Estimated by a model fitted to DFT

Task: estimate the estimated HSE06 hybrid DFT result for vacancy-assisted diffusion of substitutional Fe on Si sites in 3C-SiC (q = 0).
Answer: migration barrier 5.24 eV

Task: estimate the ML-predicted HSE06 hybrid DFT result for interstitial Zr diffusion in diamond-cubic Si (q = +4).
Answer: migration barrier 1.77 eV

Task: estimate the surrogate r2SCAN meta-GGA result for interstitial Fe diffusion in orthorhombic Si2N2O (q = +1).
Answer: migration barrier 0.46 eV

Q: What does ML-predicted HSE06 hybrid DFT give for Ga(W)-Mg(W) in tungstenite (WS2) (#194)?
A: The E_bind (isolated defects minus complex) for Ga(W)⁻¹ + Mg(W)⁻¹ ⇌ (Ga(W)-Mg(W))⁻² is 0.36 eV.

Q: What does estimated HSE06 hybrid DFT give for interstitial N neighboring interstitial vanadium in monoclinic HfO2?
A: The E_bind (isolated defects minus complex) for EF at the CBM is -0.14 eV.

Q: What does ML-estimated HSE06 hybrid DFT give for Ga(N)-N(i) in wurtzite AlN (remark: shallow levels aren't counted)?
A: The double acceptor level (-2/-1) above Ev is 4.54 eV.

Q: What does ML-predicted HSE06 hybrid DFT give for Ga on Ge's site next to In on Ge's site in zinc-blende SiGe (F-43m) (an ordered alloy) (remark: shallow levels aren't counted)?
A: The double acceptor level (-2/-1) below Ec is 0.84 eV.

Task: estimate the estimated r2SCAN meta-GGA result for vacancy-assisted diffusion of substitutional K on In sites in bixbyite In2O3 (q = -5).
Answer: migration barrier 2.27 eV